film of a-Pr0.7Be0.3O1.35 on GaN; ML-r2SCAN with hybrid band edges (remark: a learned potential made the glass; this method failed a lab check; 4f levels left out); electron barrier height: 1.65 eV
film of a-La0.8Hf0.2O1.6 on 4H-SiC; ML-r2SCAN with hybrid band edges (remark: a learned potential made the glass; this method failed a lab check); electron barrier height: 0.29 eV
film of a-Ti0.9B0.1O1.55 on 1L WS2; ML-r2SCAN with hybrid band edges (remark: a learned potential made the glass; this method failed a lab check); electron barrier height: 0.18 eV
film of a-Zn0.7Si0.3O1.3 on 4H-SiC; ML-r2SCAN with hybrid band edges (remark: a learned potential made the glass; this method failed a lab check); electron barrier height: -0.49 eV
amorphous Ta0.8Si0.2O1.46N0.63 on GaAs; ML-r2SCAN with hybrid band edges (remark: a learned potential made the glass; this method failed a lab check); electron barrier height: 0.84 eV
film of a-Y0.9Ta0.1O1.6 on GaN; ML-r2SCAN with hybrid band edges (remark: a learned potential made the glass; this method failed a lab check); electron barrier height: 1.49 eV
film of a-Zr0.8Be0.2O1.8 on 1L MoS2; ML-r2SCAN with hybrid band edges (remark: a learned potential made the glass; this method failed a lab check); electron barrier height: 2.04 eV
film of a-Tm0.5Zn0.5O0.91N0.23 on GaN; ML-r2SCAN with hybrid band edges (remark: a learned potential made the glass; this method failed a lab check; 4f levels left out); electron barrier height: 0.26 eV
film of a-Y2O3 on Ge; ML-r2SCAN with hybrid band edges (remark: a learned potential made the glass; this method failed a lab check); electron barrier height: 2.40 eV
film of a-Mg0.9Ti0.1O1.1 on 1L MoS2; ML-r2SCAN with hybrid band edges (remark: a learned potential made the glass; this method failed a lab check); electron barrier height: 3.12 eV
film of a-La0.8Hf0.2O2.06Sn0.23 on 4H-SiC; ML-r2SCAN with hybrid band edges (remark: a learned potential made the glass; this method failed a lab check); electron barrier height: -0.06 eV
amorphous Ti0.8Hf0.2O2 on InGaP2; ML-r2SCAN with hybrid band edges (remark: a learned potential made the glass; this method failed a lab check); electron barrier height: 0.74 eV
film of a-La0.7B0.3O1.29N0.14 on InGaAs2; ML-r2SCAN with hybrid band edges (remark: a learned potential made the glass; this method failed a lab check); electron barrier height: 2.88 eV
film of a-CaZrO3 on Ge7Sn; ML-r2SCAN with hybrid band edges (remark: a learned potential made the glass; this method failed a lab check); electron barrier height: 3.01 eV
amorphous Ga0.7La0.3O1.5 on GaN; ML-r2SCAN with hybrid band edges (remark: a learned potential made the glass; this method failed a lab check); electron barrier height: 0.96 eV
amorphous Sc0.8Ga0.2O1.5 on 4H-SiC; ML-r2SCAN with hybrid band edges (remark: a learned potential made the glass; this method failed a lab check); electron barrier height: 0.49 eV
film of a-Sc0.7Ga0.3O1.5 on 1L MoS2; ML-r2SCAN with hybrid band edges (remark: a learned potential made the glass; this method failed a lab check); electron barrier height: 2.29 eV
film of a-Hf0.7La0.3O1.85 on 4H-SiC; ML-r2SCAN with hybrid band edges (remark: a learned potential made the glass; this method failed a lab check); electron barrier height: 0.68 eV
film of a-Al0.6Si0.4O1.7 on SiGe3; ML-r2SCAN with hybrid band edges, after melting in r2SCAN (remark: this method failed a lab check); electron barrier height: 3.13 eV
film of a-Ti0.8Mg0.2O2 on Ge; ML-r2SCAN with hybrid band edges (remark: a learned potential made the glass; this method failed a lab check); electron barrier height: 1.31 eV
film of a-Ga0.6Si0.4O1.7 on GaN; ML-r2SCAN with hybrid band edges (remark: a learned potential made the glass; this method failed a lab check); electron barrier height: 1.66 eV
film of a-Ga0.6Sc0.4O1.29N0.14 on GaN; ML-r2SCAN with hybrid band edges (remark: a learned potential made the glass; this method failed a lab check); electron barrier height: 0.94 eV
film of a-Ta0.6N0.4O2.5 on GaN; ML-r2SCAN with hybrid band edges (remark: a learned potential made the glass; this method failed a lab check); electron barrier height: 1.17 eV
film of a-Zr0.6La0.4O1.8 on 1L WS2; ML-r2SCAN with hybrid band edges (remark: a learned potential made the glass; this method failed a lab check); electron barrier height: 2.66 eV
film of a-Mg0.7Ga0.3O0.99N0.11 on Ge; ML-r2SCAN with hybrid band edges (remark: a learned potential made the glass; this method failed a lab check); electron barrier height: 1.40 eV
amorphous ErYO3 on 4H-SiC; ML-r2SCAN with hybrid band edges (remark: a learned potential made the glass; this method failed a lab check; 4f levels left out); electron barrier height: -0.13 eV
film of a-Pr0.8Sr0.2O1.4 on GaSb; ML-r2SCAN with hybrid band edges (remark: a learned potential made the glass; this method failed a lab check; 4f levels left out); electron barrier height: 1.92 eV
amorphous Hf0.7Y0.3O1.85 on monolayer MoS2; ML-r2SCAN with hybrid band edges (remark: a learned potential made the glass; this method failed a lab check); electron barrier height: 2.80 eV
film of a-Ba2P2O7 on 1L MoS2; ML-r2SCAN with hybrid band edges (remark: a learned potential made the glass; this method failed a lab check); electron barrier height: 3.71 eV
amorphous Si0.6Pr0.4O1.8 on InP; ML-r2SCAN with hybrid band edges (remark: a learned potential made the glass; this method failed a lab check; 4f levels left out); electron barrier height: 3.43 eV
film of a-Si2Tb2O7 on GaN; ML-r2SCAN with hybrid band edges (remark: a learned potential made the glass; this method failed a lab check; 4f levels left out); electron barrier height: 2.78 eV
amorphous LaPO4 on 4H-SiC; ML-r2SCAN with hybrid band edges (remark: a learned potential made the glass; this method failed a lab check); electron barrier height: 2.69 eV